Machine-learning estimates for known or invented materials (not calculations):

Within ML-DFT-r2SCAN, Sm2Mn3Sb4S12 (P-3) is found to have an E$_f$ of -1.02 eV/atom.

the interface between amorphous Ti$_{0.7}$Sc$_{0.3}$O$_{1.13}$N$_{0.48}$ and ML MoSe$_2$ was studied in ML-r2SCAN with hybrid band edges (remark: a learned potential made the glass; this method failed a lab check), where its CBO (barrier for electrons) equals 0.40 eV.

Ti$_4$Al$_3$Mo$_3$W$_2$ (#216) was studied in ML-DFT-r2SCAN, where its B$_0$ equals 182 GPa.

A (100)-oriented surface of MgIn$_2$P$_4$ (#122) was studied in ML-r2SCAN+rVV10, where its IP equals 5.03 eV.

P on Se's site in BaSe3 (P-421m) was studied in ML-r2SCAN+rVV10 with HSE06 band edges (remark: further charges may be stable), where its acceptor ionization energy (1-/0) equals 0.89 eV.

Within ML-DFT-HSE06, Cd on Ag's site in AgCuCdSiS4 (I-4) (remark: further charges may be stable) is found to have a (0/1+) level relative to the valence band maximum of 2.09 eV.

the amorphous Al$_2$O$_3$–crystalline MoAlC$_2$ interface, with 4.5 interfacial O atoms per nm² was studied in ML-DFT-r2SCAN (remark: a learned potential made the glass; this method failed a lab check), where its eWF equals 4.16 eV.

A (001)-oriented surface of RhAu$_4$ (#87) was studied in ML-r2SCAN+rVV10, where its E$_{surf}$ equals 1.58 J/m².

Within ML-DFT-HSE06, Pb2CeMnO6 (R3) is found to have an estimated bandgap energy of 1.83 eV.

a-Si$_{0.75}$Y$_{0.19}$Al$_{0.06}$O$_{1.557}$N$_{0.212}$ was studied in ML-DFT-r2SCAN (remark: a learned potential made the glass), where its formation energy equals -2.82 eV/atom.

a film of GdScO$_3$ (100) on PbZrO$_3$ (100) was studied in ML-r2SCAN+rVV10 with HSE06 band edges (remark: 4f levels left out), where its VBO (film relative to the substrate) equals -1.61 eV.

ThFe$_2$B$_2$ (#139) was studied in ML-r2SCAN+rVV10, where its shear modulus μ equals 80 GPa.

Lu$_3$Mg$_2$CrS$_8$ (#166) was studied in ML-DFT-r2SCAN, where its ε$_s$ equals 11.4.

Within ML-r2SCAN+rVV10 with HSE06 band edges, the Ti$_3$AlC (111)/SrCl$_2$ (111) interface (remark: this method failed a lab check) is found to have a Φ$_{Bn}$ of 1.81 eV.

Within ML-r2SCAN+rVV10 with HSE06 band edges, P41212 MgAs4(100) on I-42d CuInSe2(101) is found to have a VBO (film relative to the substrate) of 0.24 eV.

Within ML-r2SCAN+rVV10, the (100) surface of Zn2SbAs (Pca21) is found to have an IP of 4.75 eV.

Within ML-DFT-r2SCAN, the (10-11) surface of Sr3(BO3)2 (R-3c) (from the bulk band edges) is found to have an IP of 4.53 eV.

Within ML-r2SCAN+rVV10 with HSE06 band edges, a film of Ta$_2$O$_5$ (100) on MgTiO$_3$ (10$\bar{1}$4), lattice match 3 is found to have a VBO (film relative to the substrate) of 0.35 eV.

Within ML-r2SCAN+rVV10 with HSE06 band edges, a film of Na$_2$HgO$_2$ (001) on Y$_4$C$_3$ (100) (I$\bar{4}$3d) is found to have a VBO (film relative to the substrate) of -1.91 eV.

Within ML-DFT-r2SCAN, the (0001) surface of Sc3Al4Ga3O14 (P63/mmc) is found to have an E$_{surf}$ of 1.05 J/m².

Within ML-DFT-HSE06, HgZn$_2$Te$_3$ (#9) is found to have an estimated bandgap energy of 1.46 eV.

Within ML-r2SCAN with HSE06 band edges, Nb$_2$Se on a Ge (110) substrate (remark: this method failed a lab check) is found to have a Φ$_{Bn}$ of 0.58 eV.

Cs3As2Br9 (P-3m1) was studied in ML-r2SCAN+rVV10, where its m$_h$* equals 1.03 m0.

Within ML-DFT-r2SCAN, NaTlBe2F6 (C2/m) is found to have a m$_h$* of 3.7 m0.

Li$_6$Ce$_4$Po$_5$S$_{15}$ (#36) was studied in ML-DFT-HSE06, where its estimated bandgap energy equals 0.86 eV.

Within ML-r2SCAN with HSE06 band edges, WGe$_2$ on a 4H-SiC (000$\bar{1}$) substrate (remark: this method failed a lab check) is found to have a Φ$_{Bn}$ of 1.67 eV.

the junction between Si$_{1-x}$Ge$_x$ (x = 0.9375) and Si$_{1-x}$Ge$_x$ (x = 0.125), (001) orientation, at the in-plane lattice constant of Si was studied in ML-HSE06 with spin–orbit coupling (remark: this method failed a lab check), where its VBO (first layer relative to the second layer) equals 0.86 eV.

Within ML-DFT-r2SCAN, Y$_6$Pd$_2$O (#14) is found to have an estimated bandgap energy of 0.00 eV.

Within ML-DD-RSH-CAM, Sc$_6$Ge$_5$B$_4$O$_{25}$ (#17) is found to have an estimated bandgap energy of 7.68 eV.

Within ML-r2SCAN and HSE06, SrScRhS$_4$ (#160) is found to have an ε$_s$ of 15.9.

SrBe2P2 (P-3m1) was studied in ML-DFT-r2SCAN, where its shear modulus μ equals 59 GPa.

a-(SiO$_2$)$_{0.864}$(Y$_2$O$_3$)$_{0.108}$(P$_2$O$_5$)$_{0.028}$ was studied in ML-r2SCAN+rVV10 (remark: a learned potential made the glass), where its formation energy equals -3.10 eV/atom.